Output of a DFT surrogate for real and hypothetical materials

With ML-r2SCAN+rVV10, we obtain for SiTaS3 [Pnma] a ħω_p (intraband, unscreened) of 2.33 eV. Calculations on Sr$_{13}$Al$_{3}$ [No. 38] with ML-DFT (r2SCAN) yield a ħω_p (intraband, unscreened) of 1.29 eV. Calculations on Zr$_{3}$RhPt$_{2}$ZnIr$_{2}$ [No. 194] with ML-DFT (r2SCAN) yield a ħω_p (intraband, unscreened) of 3.51 eV. Calculations on La$_{5}$CoAl$_{2}$ [No. 55] with ML-DFT (r2SCAN) yield a ħω_p (intraband, unscreened) of 2.15 eV. With ML-DFT (r2SCAN), we obtain for Sr$_{5}$AgZn$_{2}$ [No. 140] a ħω_p (intraband, unscreened) of 2.32 eV. Calculations on BaAu4Hf2Al [R-3m] with ML-DFT (r2SCAN) yield a ħω_p (intraband, unscreened) of 2.92 eV. Calculations on Ti$_{11}$Se$_{4}$ [No. 12] with ML-DFT (r2SCAN) yield a ħω_p (intraband, unscreened) of 1.64 eV. Calculations on Ba$_{2}$RuGa$_{3}$ [No. 194] with ML-DFT (r2SCAN) yield a ħω_p (intraband, unscreened) of 3.10 eV. Calculations on Mg$_{2}$PdSi$_{4}$Ge$_{3}$ [No. 115] with ML-DFT (r2SCAN) yield a ħω_p (intraband, unscreened) of 4.03 eV. With ML-DFT (r2SCAN), we obtain for Hf$_{6}$InSn [No. 123] a ħω_p (intraband, unscreened) of 3.22 eV. With ML-DFT (r2SCAN), we obtain for Zr$_{4}$RhIr$_{2}$ [No. 166] a ħω_p (intraband, unscreened) of 4.41 eV. Calculations on Mg$_{2}$RhIr$_{5}$B$_{2}$ [No. 127] with ML-DFT (r2SCAN) yield a ħω_p (intraband, unscreened) of 4.31 eV. Calculations on Y$_{4}$Te$_{3}$O [No. 166] with ML-r2SCAN+rVV10 yield a ħω_p (intraband, unscreened) of 2.26 eV. With ML-DFT (r2SCAN), we obtain for Co$_{2}$Al$_{5}$ [No. 166] a ħω_p (intraband, unscreened) of 3.76 eV. Calculations on ordered CaGa$_{0.5}$Al$_{1.5}$ [No. 8] with ML-DFT (r2SCAN) yield a ħω_p (intraband, unscreened) of 3.19 eV. Calculations on SrBi$_{4}$Te$_{8}$Pd$_{2}$ [No. 123] with ML-r2SCAN+rVV10 yield a ħω_p (intraband, unscreened) of 3.79 eV. With ML-DFT (r2SCAN), we obtain for YHfMgVIr$_{4}$ [No. 155] a ħω_p (intraband, unscreened) of 3.04 eV. Calculations on NiPt$_{2}$Al$_{4}$ [No. 166] with ML-DFT (r2SCAN) yield a ħω_p (intraband, unscreened) of 5.94 eV. Calculations on MoNi$_{6}$Cu [No. 123] with ML-DFT (r2SCAN) yield a ħω_p (intraband, unscreened) of 2.83 eV. Calculations on Tm3TiS2 [Immm] with ML-DFT (r2SCAN) yield a ħω_p (intraband, unscreened) of 2.28 eV. With ML-r2SCAN+rVV10, we obtain for La$_{4}$AlSb$_{4}$ [No. 137] a ħω_p (intraband, unscreened) of 2.17 eV. With ML-DFT (r2SCAN), we obtain for ScZnB$_{4}$ [No. 119] a ħω_p (intraband, unscreened) of 4.77 eV. With ML-DFT (r2SCAN), we obtain for TaCrAl6 [P4/mmm] a ħω_p (intraband, unscreened) of 2.99 eV. With ML-DFT (r2SCAN), we obtain for ScTi2Ge3 [I4/mmm] a ħω_p (intraband, unscreened) of 2.96 eV.